Every entry in this file is a machine-learned estimate of what the listed functional would return, not a calculated or measured result. Some random noise has been added.

Checked the estimated DFT-r2SCAN work of separation for Ba(110) in contact with tungsten carbide-type MoC(10-10) across an interface containing boron at a dose of 1.1e15 cm^-2 (remark: not checked against measurements) and got 2.5 J/m².
Next is a dopant-vacancy complex of composition S3BeV in α-germanium, where estimated DFT-HSE06 puts the vacancy-dopant cluster binding energy (amount by which the neutral cluster lies below all its isolated neutral parts) at about 7.4 eV.
Entry for a Mg(Ge)-Se(Ge) pair in Ge: estimated DFT-HSE06 E_bind (neutral defects, energy released on pairing) = 2.7 eV.
For a system consisting of the ruthenium-zinc pair (Ru<sub>Si</sub>–Zn<sub>Si</sub>) in Si, the estimated DFT-HSE06 binding energy E<sub>b</sub> for neutral pair from neutral constituents (energy released on pairing) is about 0.5 eV.
If estimated DFT-r2SCAN is used for the P_Si substitutional defect where IrGa (relaxed from COD 1523837) meets Si(111) (remark: an idealized interface), the resulting segregation energy (final minus initial energy as the dopant leaves the semiconductor interior for the best interface site) is about -1.4 eV.
Our estimated r2SCAN+rVV10 estimate of the film-substrate work of separation (including relaxation, with the impurity remaining on the surface where it is more stable) for the Cu(111)/Ti-ended aluminium diboride-type TiB2(0001) stack with boron at 9.8 atoms per nm² between the layers (remark: this method has passed no lab check, and failed one on pairs that react) is 4.1 J/m².
The value we adopt for the estimated DFT-r2SCAN segregation energy (negative when the best interface site is more stable than a site inside the semiconductor) of the ZrCu5/Si(111) heterointerface hosting the S_Si substitutional defect (remark: an idealized interface) is -2.03 eV.
The complex binding energy for neutral pair from neutral constituents (energy cost of separating the pair) for the bismuth–hafnium complex (Bi(In)–Hf(i)) in indium monophosphide, according to estimated DFT-HSE06, is 0.3 eV.
The table lists the estimated DFT-r2SCAN interfacial work of separation for the W(110)/Mn5Si3-type Ti5Si3(10-10) junction incorporating 4.6 carbon atoms per square nanometre (remark: not checked against measurements) as 4.7 J/m².
The work of adhesion (energy per area to part the interface into relaxed surfaces, leaving the impurity where the energy is lower) that estimated r2SCAN+rVV10 assigns to the Mg(0001)/calcium hexaboride-type LaB6(111) boundary decorated with fluorine at 1.23 monolayer coverage (remark: this method has passed no lab check, and failed one on pairs that react) is 0.8 J/m².
As for a defect pair of interstitial Li and a Mo substitutional on Be in wurtzite BeO (P63mc), the binding energy Eb (energy released on pairing) for neutral pair from neutral constituents with estimated DFT-HSE06 comes out at about 0.27 eV.
For reference, the estimated DFT-r2SCAN work of separation (relaxed separated slabs minus the joined interface, per unit area, with the impurity on its preferred side) for CuPd(110) on delafossite-type PtCoO2(11-20) with sulfur at 2/3 monolayer coverage between them (remark: not checked against measurements) is about 1.20 J/m².
System: a layer of Pd(111) on a substrate of ZrO2(210) (polar orthorhombic hafnia type) with 1/4 ML of hydrogen sandwiched between them (remark: this method failed a lab check: a work of adhesion's change between two substrates); functional: estimated r2SCAN+rVV10; work of adhesion (energy per area to part the interface into relaxed surfaces, leaving the impurity where the energy is lower): 1.1 J/m².
Within estimated DFT-HSE06, the binding energy (positive if they attract) (between neutral defects) for the C_{Ge}–Nb_{i} complex in diamond-cubic germanium comes to 1.6 eV.
Using estimated DFT-HSE06, we find that the binding energy (positive if they attract) (between neutral defects) for interstitial Li next to interstitial Ti in zinc-blende AlAs (F-43m) is 0.69 eV.
Estimated DFT-HSE06 association energy (isolated defects minus complex) for neutral pair from neutral constituents for the Ga_Ge–Bi_Ge pair in zincblende Si0.5Ge0.5 (an ordered alloy): 1.24 eV.
Applied to a single indium atom replacing Te and nitrogen at a site normally held by Mo on neighbouring sites in MoTe2 monolayer, estimated DFT-HSE06 gives the neutral-pair binding energy (positive when the pair is more stable than its separate neutral parts) as 2.46 eV.
